Estimates, from a fitted model

Each compound, then its ML-estimated bulk modulus B [gigapascals]
Nb3In0.4851Ga0.0539Te4 is 74
GdTe1.1872CoO1.7808 is 74
PtOsFeB is 290
nickel(IV) oxide is 75
AsCe2O9V2 is 99
Li2YO3 is 96
SrZrV2O8 is 67
Al2C is 142
C6S5Cl2Sb2 is 11.4
ZnCu3Ti4O12 is 201
Hf2Rh5CuB2 is 234
LiCaF3 is 75
CsO3 is 15.9
Eu2IrO4 (Cmce) is 158
Co2.33Mn0.1Fe0.47Ca0.12Al1.98Si3O12 is 184
Al0.39Fe0.61O2H is 154